Values estimated by a neural network for possibly hypothetical materials (not calculations):

BiGaSc2S6 (P21/m) by ML-r2SCAN meta-GGA (remark: without LO-TO splitting) → highest optical phonon frequency at Γ 402 1/cm
Se3S2 (Cc) by ML-r²SCAN+rVV10 (remark: without LO-TO splitting) → highest optical phonon frequency at Γ 413 1/cm
LaCeAsO2 (I4mm) by ML-r2SCAN meta-GGA (remark: without LO-TO splitting) → highest optical phonon frequency at Γ 460 1/cm
IrBrCl6 (Pnma) by ML-r²SCAN+rVV10 (remark: without LO-TO splitting) → highest optical phonon frequency at Γ 377 1/cm
CsScHf2O6 (P-31m) by ML-r²SCAN0 (remark: without LO-TO splitting) → highest optical phonon frequency at Γ 728 1/cm
FeMoO3 (R32) by ML-r²SCAN+U (remark: without LO-TO splitting) → highest optical phonon frequency at Γ 657 1/cm
Rb3Zn2SeReGaO12 (P-1) by ML-r²SCAN0 (remark: without LO-TO splitting) → highest optical phonon frequency at Γ 947 1/cm
ScIr (Pm-3m) by ML-r2SCAN meta-GGA (remark: without LO-TO splitting) → highest optical phonon frequency at Γ 225 1/cm
PtRu3 (P-6m2) by ML-r2SCAN meta-GGA (remark: without LO-TO splitting) → highest optical phonon frequency at Γ 234 1/cm
K2Cu2US4 (C2/m) by ML-r2SCAN meta-GGA (remark: without LO-TO splitting) → highest optical phonon frequency at Γ 314 1/cm
RbAgTe (P-1) by ML-r²SCAN+rVV10 (remark: without LO-TO splitting) → highest optical phonon frequency at Γ 143 1/cm
SrCl2·6H2O (P321) by ML-r²SCAN+rVV10 (remark: without LO-TO splitting) → highest optical phonon frequency at Γ 3723 1/cm